# A fitted model's guesses for real and hypothetical materials (not calculations)

With an ML model of a dielectric-dependent hybrid with spin–orbit coupling, we obtain for the β-AlGaO₃/β-Ga₁.₇₅In₀.₂₅O₃ heterojunction, pseudomorphic on β-Al₀.₂₅Ga₁.₇₅O₃(−201) (remark: this method failed a lab check) a valence band offset of β-AlGaO₃ with respect to β-In₀.₂₅Ga₁.₇₅O₃ of -0.3 eV. Calculations on the β-Al₁.₂₅In₀.₂₅Ga₀.₅O₃/β-Al₁.₅In₀.₂₅Ga₀.₂₅O₃ heterojunction, pseudomorphic on β-Al₀.₂₅Ga₁.₇₅O₃(010) with an ML model of a dielectric-dependent hybrid with spin–orbit coupling (remark: this method failed a lab check) yield a valence band offset of β-Al₁.₂₅In₀.₂₅Ga₀.₅O₃ with respect to β-Al₁.₅In₀.₂₅Ga₀.₂₅O₃ of 0.1 eV. Calculations on the β-In₀.₂₅Al₀.₇₅GaO₃/β-Ga₀.₇₅Al₁.₂₅O₃ heterojunction, pseudomorphic on β-Al₀.₂₅Ga₁.₇₅O₃(001) with an ML model of a dielectric-dependent hybrid with spin–orbit coupling (remark: this method failed a lab check) yield a valence band offset of β-Al₀.₇₅In₀.₂₅GaO₃ with respect to β-Al₁.₂₅Ga₀.₇₅O₃ of 0.2 eV. With an ML model of a dielectric-dependent hybrid with spin–orbit coupling, we obtain for the Ag₀.₅K₀.₅SbO₃/Ca₀.₅Sr₀.₅HfO₃ heterojunction, pseudomorphic on SrTiO₃(001) (remark: this method failed a lab check) a valence band offset of K₀.₅Ag₀.₅SbO₃ with respect to Sr₀.₅Ca₀.₅HfO₃ of 0.7 eV. Calculations on Sr0.5Ca0.5SnO3/SrZrO3 on Ca0.5Pb0.5Zr0.75Ti0.25O3(001) with an ML model of a dielectric-dependent hybrid with spin–orbit coupling (remark: this method failed a lab check) yield a valence band offset of Sr₀.₅Ca₀.₅SnO₃ with respect to SrZrO₃ of -0.2 eV. Calculations on the Sr₀.₅Ca₀.₅Zr₀.₇₅Sn₀.₂₅O₃/Sr₀.₅Ba₀.₅HfO₃ heterojunction, pseudomorphic on Ca₀.₅Pb₀.₅HfO₃(001) with an ML model of a dielectric-dependent hybrid with spin–orbit coupling (remark: this method failed a lab check) yield a valence band offset of Sr₀.₅Ca₀.₅Zr₀.₇₅Sn₀.₂₅O₃ with respect to Ba₀.₅Sr₀.₅HfO₃ of -0.1 eV. With an ML model of a dielectric-dependent hybrid with spin–orbit coupling, we obtain for Ba0.5Pb0.5Hf0.5Ti0.5O3/Ba0.5Sr0.5HfO3 on SrZr0.5Ti0.5O3(001) (remark: this method failed a lab check) a valence band offset of Ba₀.₅Pb₀.₅Hf₀.₅Ti₀.₅O₃ with respect to Ba₀.₅Sr₀.₅HfO₃ of 1.0 eV. Calculations on the Na₀.₅K₀.₅TaO₃/Bi₀.₅La₀.₅GaO₃ heterojunction, pseudomorphic on Ba₀.₅Ca₀.₅TiO₃(001) with an ML model of a dielectric-dependent hybrid with spin–orbit coupling (remark: this method failed a lab check) yield a valence band offset of K₀.₅Na₀.₅TaO₃ with respect to La₀.₅Bi₀.₅GaO₃ of -0.9 eV. With an ML model of a dielectric-dependent hybrid with spin–orbit coupling, we obtain for KNbO3/PbSnO3 on Y0.5Bi0.5Sc0.75Lu0.25O3(001) (remark: this method failed a lab check) a valence band offset of KNbO₃ with respect to PbSnO₃ of -0.4 eV. Calculations on LaYO3/SrSnO3 on BaSnO3(001) with an ML model of a dielectric-dependent hybrid with spin–orbit coupling (remark: this method failed a lab check) yield a valence band offset of LaYO₃ with respect to SrSnO₃ of 0.5 eV. Calculations on the BaTi₀.₂₅Hf₀.₇₅O₃/LaY₀.₂₅Lu₀.₇₅O₃ heterojunction, pseudomorphic on Ca₀.₅Pb₀.₅Hf₀.₂₅Sn₀.₇₅O₃(001) with an ML model of a dielectric-dependent hybrid with spin–orbit coupling (remark: this method failed a lab check) yield a valence band offset of BaHf₀.₇₅Ti₀.₂₅O₃ with respect to LaLu₀.₇₅Y₀.₂₅O₃ of -0.7 eV. With an ML model of a dielectric-dependent hybrid with spin–orbit coupling, we obtain for the SrZrO₃/BiSc₀.₇₅Al₀.₂₅O₃ heterojunction, pseudomorphic on SrZr₀.₅Ti₀.₅O₃(001) (remark: this method failed a lab check) a valence band offset of SrZrO₃ with respect to BiAl₀.₂₅Sc₀.₇₅O₃ of -1.3 eV.